Learned estimates of DFT results.

We ran ML-r2SCAN+rVV10 shifted to the HSE06 gap on cubic Sr3AsCl3 (I4132, #214) and found that its direct-transition absorption onset at α = 10 × 10⁴ cm⁻¹ is 3.14 eV. When orthorhombic CoThSi (Pnma, #62) is calculated with ML-r²SCAN, the degree of spin polarisation at the Fermi energy is 3 %. We ran ML-r2SCAN+rVV10 shifted to the HSE06 gap on monoclinic Tl2Sc2NpSe6 (C2/m, #12) and found that its estimated energy difference ΔE (absorption onset minus band gap) is 0.406 eV. We ran ML-r²SCAN on orthorhombic Ca3Ga3Si2 (Cmcm, #63) and found that its solar absorptance at zero transmittance is 51.3 %.